Estimated by a model fitted to DFT

Q: What does ML-estimated HSE06 give for the nearest-neighbour configuration of one Fe atom in an interstitial position and a single C atom replacing O in θ-Al2O3 (remark: shallow levels aren't counted)?
A: The ε(-1/-2) above the valence band maximum is 5.82 eV.

Q: What does surrogate HSE06 give for an interstitial Si atom adjacent to substitutional Te on the C site in 4H-SiC in P63mc (remark: shallow levels aren't counted)?
A: The +4/+2 level relative to the VBM is 1.1 eV.

Q: What does ML-estimated HSE06 give for sodium at a boron site beside substitutional carbon on the boron sublattice in hexagonal BN (remark: shallow levels aren't counted)?
A: The ε(0/-1) above the valence band maximum is 1.92 eV.

Q: What does ML-predicted HSE06 give for the Al_Zn-Sb_Zn pair in sphalerite (ZnS) (remark: shallow levels aren't counted)?
A: The transition level above valence band (+2/+1) is 2.04 eV.